Machine-learning estimates for materials that may not exist:

1. AlB2-type YSi2(10-10) on a cubic CsPbCl3(100) substrate: ML-r2SCAN+rVV10 (remark: this method failed a lab check) work of interfacial separation 0.46 J/m2
2. orthorhombic CrB(010) on a cubic BaSnO3(100) substrate, coincidence cell 4: ML-r2SCAN+rVV10 (remark: this method failed a lab check) work of interfacial separation 3.01 J/m2
3. hexagonal Hf(0001) on an orthorhombic PtGe2(010) substrate: ML-r2SCAN+rVV10 (remark: this method failed a lab check) work of interfacial separation 3.56 J/m2
4. cubic AcH2(111) on a tetragonal Nb3B2(100) substrate: ML-r2SCAN+rVV10 (remark: this method failed a lab check) work of interfacial separation 2.32 J/m2
5. I4/mmm WSi2(101) on F-43m AlSb(100): ML-r2SCAN+rVV10 (remark: this method failed a lab check) work of interfacial separation 1.82 J/m2
6. orthorhombic YCuS2(101) on a cubic AlAs(100) substrate: ML-r2SCAN+rVV10 (remark: this method failed a lab check) work of interfacial separation 0.91 J/m2
7. cubic PbTe(100) on a cubic K2O(111) substrate: ML-r2SCAN+rVV10 (remark: this method failed a lab check) work of interfacial separation 0.32 J/m2
8. R-3m B(11-20) on P4mm PbTiO3(100): ML-r2SCAN+rVV10 (remark: this method failed a lab check) work of interfacial separation 2.51 J/m2
9. P2/c InNbO4(110) on Fm-3m CaF2(110): ML-r2SCAN+rVV10 (remark: this method failed a lab check) work of interfacial separation 1.29 J/m2
10. hexagonal Hf5Ge3(10-10) on a hexagonal MoSe2(0001) substrate: ML-r2SCAN+rVV10 (remark: this method failed a lab check) work of interfacial separation 1.55 J/m2
11. tetragonal TaO2(110) on a hexagonal BaAgSb(0001) substrate: ML-r2SCAN+rVV10 (remark: this method failed a lab check) work of interfacial separation 0.81 J/m2
12. Fm-3m Ca(111) on Pnma LaAsTe(101): ML-r2SCAN+rVV10 (remark: this method failed a lab check) work of interfacial separation 1.30 J/m2
13. tetragonal Na2HgO2(001) on a hexagonal ZnO(11-20) substrate, coincidence cell 2: ML-r2SCAN+rVV10 (remark: this method failed a lab check) work of interfacial separation 0.85 J/m2
14. cubic Li2S(111) on a trigonal CaMg2As2(0001) substrate: ML-r2SCAN+rVV10 (remark: this method failed a lab check) work of interfacial separation 0.70 J/m2
15. spinel ZnAl2S4(100) on a cubic YB6(110) substrate: ML-r2SCAN+rVV10 (remark: this method failed a lab check) work of interfacial separation 1.50 J/m2
16. P6/mmm LaGa2(10-11) on Fm-3m K2Te(111): ML-r2SCAN+rVV10 (remark: this method failed a lab check) work of interfacial separation 0.47 J/m2
17. cubic YMg(110) on a rhombohedral AlF3(10-14) substrate: ML-r2SCAN+rVV10 (remark: this method failed a lab check) work of interfacial separation 1.38 J/m2
18. I4/mmm WSi2(001) on R-3m Bi2Se3(0001): ML-r2SCAN+rVV10 (remark: this method failed a lab check) work of interfacial separation 0.75 J/m2
19. hexagonal Ni3N(11-21) on a tetragonal TiSb2(110) substrate: ML-r2SCAN+rVV10 (remark: this method failed a lab check) work of interfacial separation 3.06 J/m2
20. hexagonal Ta4AlC3(0001) on an A-type Nd2O3(01-11) substrate: ML-r2SCAN+rVV10 (remark: this method failed a lab check) work of interfacial separation 1.76 J/m2
21. cubic ThN(111) on a cubic Cs2SnCl6(111) substrate: ML-r2SCAN+rVV10 (remark: this method failed a lab check) work of interfacial separation 2.18 J/m2
22. α-Ti3AlC2(0001) on a hexagonal GaS(0001) substrate: ML-r2SCAN+rVV10 (remark: this method failed a lab check) work of interfacial separation 2.35 J/m2
23. cubic TiIr3(111) on a trigonal La2O2S(0001) substrate, coincidence cell 3: ML-r2SCAN+rVV10 (remark: this method failed a lab check) work of interfacial separation 1.70 J/m2
24. cubic TbHg(110) on a cubic CaS(100) substrate: ML-r2SCAN+rVV10 (remark: this method failed a lab check) work of interfacial separation 0.82 J/m2